Properties predicted by machine learning for real and hypothetical materials (not simulated directly):

When the (0001) facet of MgI₂ in P3̄m1 is calculated with ML-r²SCAN+rVV10, the surface energy is 0.09 J/m².
We ran ML-DFT-HSE06 on C on P's site in Ca4GeP4 in P42/nmc (remark: further charges may be stable) and found that its (+1/0) donor level above the valence band is 0.36 eV.